Surrogate-model predictions (not calculations)

We ran ML-hybrid DFT (HSE06) on As2Cu3F4H8O12P4 (P21/c) and found that its estimated bandgap energy is 3.96 eV. When Li2S3 (Fdd2) is calculated with ML-hybrid DFT (HSE06), the estimated bandgap energy is 2.39 eV. We ran ML-hybrid DFT (HSE06) on Li3C2I (Cm) and found that its estimated bandgap energy is 4.40 eV. We ran ML-hybrid DFT (HSE06) on Mn2O6PtTl (Fmmm) and found that its estimated bandgap energy is 0.20 eV. We ran ML-hybrid DFT (HSE06) on Lu3NiAlS7 (P63) and found that its estimated bandgap energy is 2.79 eV. When Ge2S6Si (P42/m) is calculated with ML-hybrid DFT (HSE06), the estimated bandgap energy is 3.05 eV. When As2Ba6O23Ta5 (P21/c) is calculated with ML-hybrid DFT (HSE06), the estimated bandgap energy is 2.40 eV. We ran ML-G0W0 with spin-orbit coupling on Ag2BeGeMg2SSe5 (Cm) and found that its estimated bandgap energy is 2.07 eV. When Ba3Bi2S7 (C2/m) is calculated with ML-hybrid DFT (HSE06), the estimated bandgap energy is 2.29 eV. When CdCuIS (R3m) is calculated with ML-hybrid DFT (HSE06), the estimated bandgap energy is 1.57 eV. We ran ML-hybrid DFT (HSE06) on BiO6PtSr (P312) and found that its estimated bandgap energy is 0.10 eV. We ran ML-hybrid DFT (HSE06) on Cl6PaPb (C2/m) and found that its estimated bandgap energy is 3.13 eV.